Crystal; Functional; Remark; Electron barrier [eV]
P-3m1 NiTe2(0001) on P-3m1 Sm2O2S(0001); ML-r2SCAN+rVV10 with HSE06 band edges; "this method failed a lab check; 4f levels left out"; 2.59
NiSi2 (111) [Fm-3m] contact on Bi2TeO5 (100) [Aem2], coincidence cell 2; ML-r2SCAN+rVV10 with HSE06 band edges; this method failed a lab check; 0.46
ZrRu (110) [Pm-3m] contact on RbLaS2 (10-11) [R-3m]; ML-r2SCAN+rVV10 with HSE06 band edges; this method failed a lab check; 0.47
R-3m MoB2(01-12) on I41/amd BaCu2O2(100); ML-r2SCAN+rVV10 with HSE06 band edges; this method failed a lab check; 0.99
MnAs (10-10) [P63/mmc] contact on Ag2BaGeS4 (100) [I-42m]; ML-r2SCAN+rVV10 with HSE06 band edges; this method failed a lab check; 0.96
CoSi2 (111) [Fm-3m] contact on GaSb (100) [F-43m]; ML-r2SCAN+rVV10 with HSE06 band edges; this method failed a lab check; 0.58
P6/mmm SrPd5(0001) on Pnma GeSe(100); ML-r2SCAN+rVV10 with HSE06 band edges; this method failed a lab check; 0.53
BaNb4O6 (001) [P4/mmm] contact on MgSe (100) [Fm-3m]; ML-r2SCAN+rVV10 with HSE06 band edges; this method failed a lab check; 1.12